A fitted model's guesses for possibly hypothetical materials.

* Bi2Re3O9 (P-3c1): ML-HSE06 heat of formation -1.32 eV/atom